Task: estimate the ML-r2SCAN+rVV10 result for As1 Pu1 Sc3 Se7 Tl1(110) in C2/c.
Answer: surface energy 0.48 J/m2

Q: What does ML-r²SCAN give for Bi1 Pt1 in P63/mmc?
A: The bulk modulus is 119 GPa.

Q: What does ML-HSE06 + SOC give for the MgS0.3125Te0.6875/Zn0.9375Mg0.0625S0.3125Se0.6875 interface, coherently strained to (001)-oriented ZnTe (remark: this method failed a lab check)?
A: The hole barrier from the first layer into the second is 0.05 eV.

Q: What does ML-r²SCAN give for non-crystalline SiGeON (22.6 at.% Si, 15.7 at.% Ge, 32.1 at.% O and 29.6 at.% N) (remark: a learned potential made the glass)?
A: The static dielectric constant is 7.31.

Q: What does ML-r²SCAN give for Sr3Tm2Ge3O12 garnet (remark: without LO-TO splitting)?
A: The highest zone-center phonon frequency is 792 cm-1.

Task: estimate the ML-r²SCAN result for KNa2P3O6N3H3·2H2O in P-1.
Answer: mean electron effective mass 0.54 m_e

Q: What does ML-RPBE give for Ga1 Nb3 Pt1(170) in Cmcm?
A: The adsorption energy of N by RPBE is -1.98 eV.

Q: What does ML-r²SCAN give for C3 Sn2 Ta2 V2 in C2/m?
A: The plasma frequency is 3.90 eV.

Task: estimate the ML-r²SCAN result for Ir1 K4 O14 Os2 Sr1 Te1 in P1 (remark: without LO-TO splitting).
Answer: highest zone-center phonon frequency 818 cm-1

Q: What does ML-RPBE give for Ag6 As3 Sr1 Tl12(101) in P4/mmm?
A: The adsorption energy of H by RPBE is 0.20 eV.

Q: What does ML-r²SCAN give for Cs3GaO3 in C2/m?
A: The bulk modulus is 32.2 GPa.

Q: What does ML-HSEsol give for Mg8V2Cd28O41 in R3m?
A: The estimated band gap is 1.80 eV.